Estimates, from a fitted model

Each compound, then its ML-estimated static dielectric constant
Ba2HoNb0.92Ta0.08Ce0.018O6.036: 39.4
Ba4O6Zn: 18.7
CrCuS4: 14.2
CsP: 10.6
Mn1.8Co0.22Ge0.7Ti0.3O4: 15.0
BaSr(SO4)2: 11.4
O3Zn2: 9.9
Co4F12Na3: 6.6